Estimated by a model fitted to DFT

Task: estimate the surrogate HSE06 result for interstitial Cr atoms, q = +2 in HfO2 (space group P21/c) (monoclinic).
Answer: migration barrier 3 eV

Task: estimate the ML-HSE06 result for the F interstitial with the C-on-Al substitution as its nearest neighbour in α-Al2O3 (remark: shallow levels aren't counted).
Answer: transition level below conduction band (0/-2) 2.79 eV

Q: What does ML-HSE06 give for Al on the Zr sublattice adjacent to the O monovacancy in HfZrO4 (space group Pc) (an ordered alloy) (remark: shallow levels aren't counted)?
A: The position of the -1/-3 level above the VBM is 5.4 eV.

Task: estimate the surrogate HSE06 result for bismuth in place of one carbon atom next to a S_C substitution in 4H-SiC (space group P63mc).
Answer: pair binding energy (Bi_C(-1) + S_C(+2) → Bi_C–S_C(+1)) 0.82 eV

Task: estimate the estimated HSE06 result for the Zn_B-V_B complex in hexagonal BN (remark: shallow levels aren't counted).
Answer: -1/-2 thermodynamic level below the CBM 2.19 eV

Task: estimate the ML-HSE06 result for the Ag_Sn-Al_Sn complex in rutile SnO2 (space group P42/mnm) (remark: shallow levels aren't counted).
Answer: position of the 0/-1 level above the VBM 1.05 eV

Task: estimate the estimated HSE06 result for one K atom in an interstitial position and the Al_W substitutional defect side by side in 2H-WS2 (space group P63/mmc).
Answer: neutral complex dissociation energy 2.21 eV

Task: estimate the surrogate HSE06 result for interstitial Li next to interstitial N in wurtzite GaN (space group P63mc).
Answer: energy lowering upon pairing, Li_i(+1) + N_i(0) → Li_i–N_i(+1) 0.52 eV

Task: estimate the ML-estimated HSE06 result for Hf occupying one Ga site and Mn at a site normally held by Ga side by side in β-Ga2O3.
Answer: complex binding energy for total charge 0 0.51 eV

Task: estimate the surrogate HSE06 result for the nearest-neighbour configuration of Cl substituting for Se and substitutional Al on the W site in 2H-WSe2.
Answer: defect-pair binding energy for Al_W(-2) + Cl_Se(+1) → Al_W–Cl_Se(-1) 1.54 eV

Task: estimate the ML-estimated HSE06 result for the O vacancy directly beside the C_i defect in monoclinic ZrO2.
Answer: binding energy of the pair in charge state -1 2.29 eV

Q: What does ML-predicted r2SCAN give for F interstitial in the +1 charge state in ZnS (zinc-blende)?
A: The activation energy for migration is 1.31 eV.

Q: What does ML-estimated HSE06 give for the -2 state of mobile interstitial S in ZnSe (space group F-43m) (zinc-blende)?
A: The kinetic barrier to long-range diffusion is 0.98 eV.

Q: What does ML-HSE06 give for an extra, interstitial O atom beside a W atom occupying a Ga site in zinc-blende GaAs (remark: shallow levels aren't counted)?
A: The +1/0 ionization level above the VBM is 0.99 eV.

Task: estimate the estimated HSE06 result for a complex of Hf at a site normally held by Si and Ba occupying one Si site at nearest-neighbour separation in alpha-quartz SiO2 (space group P3221).
Answer: fixed-charge binding energy for Ba_Si(0) + Hf_Si(0) → Ba_Si–Hf_Si(0) 1.18 eV

Task: estimate the surrogate r2SCAN result for diffusing N interstitials in the 0 charge state in GaP (space group F-43m) (zinc-blende).
Answer: energy barrier for diffusion (excluding formation) 1.31 eV

Q: What does surrogate HSE06 give for the nearest-neighbour pair of substitutional B on the In site and Sc on the In sublattice in zinc-blende InP?
A: The binding energy for E_F pinned at the valence band's top is -0.01 eV.

Task: estimate the ML-predicted r2SCAN result for La interstitial in the +1 charge state in Si (diamond-cubic).
Answer: activation energy for migration 1.48 eV

Task: estimate the ML-estimated HSE06 result for Hf on C's site next to interstitial Be in diamond (C).
Answer: reaction energy gain for Hf_C(0) + Be_i(+1) → Hf_C–Be_i(+1) 0.46 eV

Task: estimate the ML-HSE06 result for a complex of the S-on-O substitution and substitutional Sn on the In site at nearest-neighbour separation in InGaZnO4 (space group P2/m) (an ordered alloy).
Answer: binding energy (attraction positive) for S_O(+4) + Sn_In(+1) → S_O–Sn_In(+5) -1.53 eV

Q: What does estimated HSE06 give for Ga on Al's site next to Ni on Al's site in wurtzite AlN (space group P63mc) (remark: shallow levels aren't counted)?
A: The transition level above valence band (+1/0) is 0.37 eV.

Task: estimate the ML-predicted HSE06 result for the Ga_Al-Ni_i complex in rhombohedral LaAlO3.
Answer: binding energy for Ga_Al(0) + Ni_i(+1) → Ga_Al–Ni_i(+1) 0.11 eV

Q: What does estimated HSE06 give for the Ta-on-Zn substitution adjacent to substitutional Si on the Zn site in wurtzite ZnO (space group P63mc)?
A: The fixed-charge binding energy for Si_Zn(+2) + Ta_Zn(+2) → Si_Zn–Ta_Zn(+4) is -1.68 eV.